Formula & Space group & Case & Theory & Result \\
\hline
(102)-oriented monoclinic SrZr₃CS₅ surface & P2₁/c, monoclinic & - & ML-r2SCAN & hydrogen adsorption energy calculated with the r²SCAN functional -0.41 eV \\
(100)-oriented tetragonal Au₆PtZn₂ surface & P4₂/mnm, tetragonal & - & an ML model of the study of adsorption in HSE06+D4 (starting from r2SCAN's structures) & adsorption energy ΔE_N calculated with HSE06+D4 2.09 eV \\
(101)-oriented orthorhombic Ba₄InTaO₈ surface & Cmmm, orthorhombic & - & an ML model of the study of adsorption in HSE06 (starting from r2SCAN+rVV10's structures) & ΔE_ads(CO) at the HSE06 level -0.74 eV \\
(131)-oriented orthorhombic FeCo₃Dy₂ surface & Fmm2, orthorhombic & - & ML-RPBE & chlorine adsorption energy calculated with the RPBE functional -2.41 eV \\
(112)-oriented tetragonal Rh₂PtNb surface & I4/mmm, tetragonal & - & ML-RPBE & hydrogen adsorption energy calculated with the RPBE functional -0.53 eV \\
AuZnGa & F-43m & (110) surface & an ML model of the study of adsorption in HSE06+D4 (starting from r2SCAN's structures) & HCOO adsorption energy (HSE06+D4) -1.81 eV \\
(111)-oriented cubic PdSi₃ surface & Pm-3m, cubic & - & an ML model of the study of adsorption in HSE06+D4 (starting from r2SCAN's structures) & adsorption energy ΔE_S calculated with HSE06+D4 -1.12 eV \\
(210)-oriented cubic Ti₂MoP surface & Fm-3m, cubic & - & ML-RPBE & ΔE_CO* (RPBE) -2.13 eV \\
(001)-oriented orthorhombic FeRh₅ surface & Cmmm, orthorhombic & - & ML-r2SCAN & adsorption energy of NH₃ calculated with the r²SCAN functional -1.01 eV \\
(0001)-oriented hexagonal Ti₂LaC surface & P6₃/mmc, hexagonal & - & an ML model of the study of adsorption in HSE06 (starting from r2SCAN's structures) & HSE06-calculated hydrogen adsorption energy ΔE_H -1.33 eV \\
(100)-oriented Ruddlesden-Popper Sr₃Hf₂O₇ surface & Cmc2₁, orthorhombic & - & ML-r2SCAN & hydrogen adsorption energy calculated with the r²SCAN functional 0.93 eV \\
(112)-oriented tetragonal Ir₂HfGa surface & I4/mmm, tetragonal & - & ML-r2SCAN & adsorption energy of NH₃ calculated with the r²SCAN functional -1.16 eV \\
Fe3AuN & Pm-3m & (100) surface & ML-RPBE & nitrogen adsorption energy calculated with the RPBE functional 0.16 eV \\
(103)-oriented tetragonal LaAu₂Ge₂ surface & I4/mmm, tetragonal & - & ML-r2SCAN & hydrogen adsorption energy calculated with the r²SCAN functional 0.04 eV \\
(001)-oriented orthorhombic Ca₂AgGe₂Si surface & Fmmm, orthorhombic & - & an ML model of the study of adsorption in HSE06 (starting from r2SCAN's structures) & HSE06-calculated oxygen adsorption energy ΔE_O -0.97 eV \\
(001)-oriented tetragonal NaNiTe surface & P4/nmm, tetragonal & - & ML-RPBE & hydrogen adsorption energy calculated with the RPBE functional 0.69 eV \\
(221)-oriented cubic Zr₃Ga surface & Pm-3n, cubic & - & ML-RPBE & oxygen adsorption energy calculated with the RPBE functional -3.11 eV \\
(010)-oriented orthorhombic Be₃GeS₅ surface & C222₁, orthorhombic & - & an ML model of the study of adsorption in HSE06+D4 (starting from r2SCAN+rVV10's structures) & CO adsorption energy (HSE06+D4) -0.79 eV \\
(130)-oriented orthorhombic V₄SiC₂ surface & Cmcm, orthorhombic & - & ML-RPBE & hydrogen adsorption energy calculated with the RPBE functional -0.86 eV \\
(001)-oriented triclinic Na₆HfMg₃Ge₂O₁₂ surface & P-1, triclinic & - & an ML model of the study of adsorption in HSE06+D4 (starting from r2SCAN's structures) & adsorption energy ΔE_H calculated with HSE06+D4 0.81 eV \\
(10-14)-oriented rhombohedral Sc₃Ag₄Sn₃Pd surface & R-3m, rhombohedral & - & ML-RPBE & oxygen adsorption energy calculated with the RPBE functional -1.69 eV \\
(10-12)-oriented trigonal Cs₂Sc₆Se₆S₃ surface & P-31m, trigonal & - & ML-r2SCAN & fluorine adsorption energy calculated with the r²SCAN functional -2.08 eV \\
(100)-oriented tetragonal BeAl₂SiAs₄ surface & I-42m, tetragonal & - & an ML model of the study of adsorption in HSE06 (starting from r2SCAN's structures) & HSE06-calculated sulfur adsorption energy ΔE_S -1.25 eV \\
AgTiF5 & C2/c & (110) surface & an ML model of the study of adsorption in HSE06 (starting from r2SCAN's structures) & ΔE_ads(H₂O) at the HSE06 level -0.76 eV \\